Estimated by a model fitted to DFT

1. P4/nmm InBi(102) on I4/mmm NbPd3(101): estimated r²SCAN+rVV10 work of separation 2.75 J/m²
2. P-3m1 Tm2O2S(0001) on I4/mmm Sr2ZnN2(001): estimated r²SCAN+rVV10 work of separation 0.96 J/m²
3. YGe(010) (Cmcm) grown on RuSi(110) (P213): estimated r²SCAN+rVV10 (remark: this method failed a lab check: work of separation) work of separation 2.7 J/m²
4. PdGe(101) (Pnma) grown on Ti5Al2C3(0001) (R-3m): estimated r²SCAN+rVV10 work of separation 4.04 J/m²
5. Nb2AlC(0001) (P63/mmc) grown on ZrB12(100) (Fm-3m): estimated r²SCAN+rVV10 work of separation 4.89 J/m²
6. Pm-3m SrTl(111) on P42/nmc HfO2(101): estimated r²SCAN+rVV10 (remark: this method failed a lab check: work of separation) work of separation 1.11 J/m²
7. Au(111) (Fm-3m) grown on ZnAs(100) (Pbca): estimated r²SCAN+rVV10 (remark: this method failed a lab check: work of separation) work of separation 1.24 J/m²
8. Y4C5(110) (Pbam) grown on CaMg2As2(0001) (P-3m1): estimated r²SCAN+rVV10 (remark: this method failed a lab check: work of separation) work of separation 1.12 J/m²